Within ML-r2SCAN, Rh<sub>3</sub>SrGe<sub>2</sub> in P6/mmm, hexagonal is found to have an elastic constant C<sub>33</sub> of 287 GPa.

Within ML-r2SCAN, Mg<sub>5</sub>Y<sub>6</sub>Te in Cmmm, orthorhombic is found to have an elastic constant C<sub>33</sub> of 61 GPa.

YSc<sub>3</sub>Mn<sub>9</sub>B<sub>4</sub>W in C2/m, monoclinic was studied in ML-r2SCAN, where its elastic constant C<sub>33</sub> equals 217 GPa.

BaMnAgAs2 in I-4m2 was studied in ML-r2SCAN, where its elastic constant C<sub>33</sub> equals 70 GPa.

Within ML-r2SCAN, Tm3Cu3Sn4Pd in P-4m2 is found to have an elastic constant C<sub>33</sub> of 136 GPa.

C14H13CoTaO7 in P-1 was studied in ML-r2SCAN+rVV10, where its elastic constant C<sub>33</sub> equals 33 GPa.

Within ML-r2SCAN, Al<sub>4</sub>ZnPd in I4<sub>1</sub>/amd, tetragonal is found to have an elastic constant C<sub>33</sub> of 154 GPa.

Cu<sub>3</sub>GeS<sub>4</sub> in I-42m, tetragonal was studied in ML-r2SCAN+rVV10, where its elastic constant C<sub>33</sub> equals 114 GPa.

InScIr<sub>2</sub>Rh<sub>4</sub> in P4/mmm, tetragonal was studied in ML-r2SCAN, where its elastic constant C<sub>33</sub> equals 300 GPa.

Within ML-r2SCAN, Hf6Ge in C2/m is found to have an elastic constant C<sub>33</sub> of 182 GPa.

Within ML-r2SCAN+U, Hg<sub>5</sub>Cu<sub>6</sub>Co<sub>4</sub>O<sub>20</sub> in I4<sub>1</sub>/a, tetragonal is found to have an elastic constant C<sub>33</sub> of 245 GPa.

NiVSi<sub>2</sub> in Pnma, orthorhombic was studied in ML-r2SCAN, where its elastic constant C<sub>33</sub> equals 330 GPa.

Within ML-r2SCAN, NbHfP<sub>2</sub> in P6<sub>3</sub>mc, hexagonal is found to have an elastic constant C<sub>33</sub> of 271 GPa.

Within ML-r2SCAN, Pt<sub>5</sub>Ir<sub>2</sub>Sn<sub>5</sub>Ni<sub>2</sub>Mg<sub>2</sub> in Pm, monoclinic is found to have an elastic constant C<sub>33</sub> of 218 GPa.

IrSrBaGe in R3m, rhombohedral was studied in ML-r2SCAN+rVV10, where its elastic constant C<sub>33</sub> equals 33 GPa.

SnMn<sub>3</sub>Ca<sub>4</sub> in Pmm2, orthorhombic was studied in ML-r2SCAN, where its elastic constant C<sub>33</sub> equals 60 GPa.